At the ML-r2SCAN with HSE06 band edges level, interstitial C in Ga4SiC4 (P6_3mc) (remark: further charges may be stable) shows a (1+/0) thermodynamic transition level above the valence band edge of 0.89 eV.
At the ML-r²SCAN level, YPd4ZnV2 (R-3m) shows a plasma frequency of 2.40 eV.
At the ML-r2SCAN+rVV10 level, SrAl (P-6) shows a plasma frequency of 1.92 eV.
At the ML-r2SCAN+rVV10 level, the (10-10) surface of Hg2Te (P3m1) shows a WF of 4.62 eV.
At the ML-r2SCAN+rVV10 level, C12H12N2O2 (P2_1/c) shows a hole mass of 6.4 m_0.
At the ML-r2SCAN+rVV10 level, Nb2O5–SiO2–BaO glass (33.3 mol% Nb2O5, 41.3 mol% SiO2, 25.3 mol% BaO) (remark: a learned potential made the glass) shows a formation energy E_f of -3.00 eV/atom.
According to ML-r²SCAN, Ce6TaN8 (Fm-3m) has a plasma frequency of 1.42 eV.
At the ML-r2SCAN+rVV10 with HSE06 band edges level, PaAs2(001)/CaSO4(010) (remark: this method failed a lab check) shows a Schottky barrier Φ_n of 3.97 eV.
According to ML-r²SCAN, K3LiMg4Al2(AsO4)6 (C2) (remark: without LO-TO splitting) has a top zone-centre optical mode of 945 cm-1.
At the ML-r²SCAN level, the (101) surface of LiCuO2 (P21/c) shows an E_surf of 0.91 J/m2.
At the ML-r2SCAN+rVV10 with HSE06 band edges level, Pnma GdAlO3(110) on Immm CsS(101) (remark: 4f levels left out) shows a VBM of GdAlO3 relative to CsS of -1.71 eV.
At the ML-r²SCAN level, MgO–La2O3 glass (81 mol% MgO, 19 mol% La2O3) (remark: a learned potential made the glass) shows an energy of formation of -2.99 eV/atom.
According to ML-r2SCAN+rVV10, BiMnSe2Cl (C2/m) has a hole mass of 1.07 m_0.
At the ML-r²SCAN level, Ge at infinite dilution in Al (aluminum) (I4/mmm) shows a solution energy relative to the elemental solute of 0.63 eV.
At the ML-r²SCAN level, amorphous Ni68Al27W5 (remark: a learned potential made the glass) shows a volumetric mass density of 8.06 g cm⁻³.
At the ML-r2SCAN+rVV10 with HSE06 band edges level, the CuBr(110)/Si(100) interface shows a VBM of CuBr relative to Si of -0.51 eV.
According to ML-r²SCAN, BaVCrP4Rh2 (P4/mmm) has a bulk modulus B of 91 GPa.
According to ML-r²SCAN, Cu3PTe2S2 (100) (Pmn2_1) (from the bulk band edges) has a valence band maximum below the vacuum level of 4.95 eV.
According to ML-r2SCAN with HSE06 band edges, Be on the B site in KBH4 (potassium borohydride) (P4_2/nmc) (remark: further charges may be stable) has a (0/1-) thermodynamic transition level above the valence band edge of 3.28 eV.
According to ML-r²SCAN, PuAu2Ge2 (I4/mmm) has a plasma frequency of 3.37 eV.
At the ML-r2SCAN+rVV10 with HSE06 band edges level, a H interstitial defect in CsSCN (cesium thiocyanate) (Pnma) (remark: further charges may be stable) shows a (1+/0) thermodynamic transition level above the valence band edge of 2.64 eV.
At the ML-r2SCAN with hybrid band edges level, the Si3Ge/a-Ti0.8Mg0.2O1.8 interface (remark: a learned potential made the glass; this method failed a lab check) shows a CBM of Ti0.8Mg0.2O1.8 relative to Si3Ge of 0.48 eV.
According to ML-r2SCANh, BaY2Am2O7 (P1) has a heat of formation of -3.47 eV/atom.
At the ML-r2SCAN with hybrid band edges level, the Ge/a-Y0.7Ge0.3O1.5 interface (remark: a learned potential made the glass; this method failed a lab check) shows a CBM of Y0.7Ge0.3O1.5 relative to Ge of 2.25 eV.
At the ML-HSE06 level, Cu2PtF6 (I4) shows a predicted band gap of 1.32 eV.
At the ML-r2SCAN+rVV10 level, MgAl2C2(0001) deposited on Ca3VN3(100) (remark: this method failed a lab check) shows an ideal work of separation (W_sep) of 1.07 J/m2.
At the ML-HSE06 with spin–orbit coupling level, the Al0.1875In0.8125Sb–Ga0.75In0.25Sb heterointerface, coherently strained to (110)-oriented GaSb (remark: this method failed a lab check) shows a CBM of In0.25Ga0.75Sb relative to In0.8125Al0.1875Sb of -0.08 eV.
According to ML-r2SCAN on a learned potential's paths, migration of the O vacancy in Ba5Ge3As10W2O40 (Cm) (ion charge: -2, path: the easiest) has an activation barrier for hopping of 0.93 eV.
According to an ML model of a dielectric-dependent hybrid with spin–orbit coupling, the β-Ga1.5In0.5O3–β-Al0.25In0.5Ga1.25O3 heterointerface, coherently strained to (−201)-oriented β-In0.25Ga1.75O3 (remark: this method failed a lab check) has a CBM of β-Al0.25In0.5Ga1.25O3 relative to β-In0.5Ga1.5O3 of 0.13 eV.
At the ML-r2SCAN+rVV10 level, a WSi2(110) contact to ML PtTe2 shows an unrelaxed W_sep of 1.37 J/m2.
According to ML-r2SCAN+rVV10, CuFeSc2O6 (C2/m) has a hole mass of 1.65 m_0.
According to ML-r2SCAN with HSE06 band edges, Mg vacancy in Au2MgSiTe2S2 (Fmm2) (remark: further charges may be stable) has a (0/1-) thermodynamic transition level above the valence band edge of 0.05 eV.